Rb$_8$Ga$_{52}$Fe$_3$Co$_9$ [P4/mmm, No. 123] | ML-r²SCAN+rVV10 | incompressibility 46 GPa
Y16Ge7O20(PO4) [P1], (101) surface | ML-DFT (r2SCAN) | E$_{surf}$ 1.0 J/m²
interface of In$_{0.4375}$Al$_{0.125}$Ga$_{0.4375}$P with ZnSe$_{0.625}$S$_{0.375}$, strained to In$_{0.6875}$Al$_{0.3125}$P (001) | ML-HSE06 + spin-orbit coupling (remark: this method failed a lab check) | conduction band offset (ZnS$_{0.375}$Se$_{0.625}$ relative to In$_{0.4375}$Al$_{0.125}$Ga$_{0.4375}$P) -0.1 eV
ScN [F-43m, No. 216], vacancy-mediated Sc self-diffusion, ion charge: 3, path: the easiest | ML-HSE06 on a learned potential's paths | migration barrier 1.8 eV
amorphous Si30Ga7Se51S12 | an ML model of a learned potential | dens. 3.1 g/cm^3
interface of In$_{0.125}$Ga$_{0.875}$As$_{0.25}$P$_{0.75}$ with Ga$_{0.4375}$Al$_{0.5625}$P, strained to In$_{0.0625}$Al$_{0.9375}$P (001) | ML-HSE06 + spin-orbit coupling (remark: this method failed a lab check) | conduction band offset (Al$_{0.5625}$Ga$_{0.4375}$P relative to In$_{0.125}$Ga$_{0.875}$As$_{0.25}$P$_{0.75}$) -0.4 eV
SrIr2O6 [P-31m] | ML-DFT (r2SCAN) | ΔE$_f$ -1.4 eV atom⁻¹
Ta2Pd3O8 [Pbam], Pd on Ta's site | ML-r²SCAN with HSE06 band edges (remark: further charges may be stable) | (1-/0) acceptor level above the valence band 1.1 eV
ScNi8 [I4/mmm] | ML-DFT (r2SCAN) | estimated bandgap 0.0 eV
amorphous Al0.5Ge0.3Ta0.2O1.487N0.242 | an ML model of a learned potential | dens. 4.4 g/cm^3
a-SiO$_2$/a-HfO$_2$ (oxide layer: 50% Ge + 50% Rb) | ML-DFT (r2SCAN) (remark: a learned potential made the glass; this method failed a lab check; the HfO2 is largely crystalline) | threshold voltage shift -1.09 V
MgNdRhO4 [Imma], at 300 K | ML-DFT (r2SCAN) | lattice thermal conductivity without isotope scattering 9 W/m·K
MgSeO$_4$ [Cmcm, No. 63], Ni replacing Mg | ML-r²SCAN with HSE06 band edges (remark: further charges may be stable) | (1-/0) acceptor level above the valence band 5.0 eV
melt-quenched amorphous In$_6$Se$_{88}$Te$_6$ | ML-r²SCAN+rVV10 (remark: a learned potential made the glass) | E 14 GPa
CuNiGaS$_3$ [C222$_1$, No. 20] | ML-DFT (r2SCAN) | incompressibility 87 GPa
Sr$_3$AlAs$_3$ [P2$_1$/c, No. 14] | ML-DFT (r2SCAN) | CBM effective mass 0.8 m_e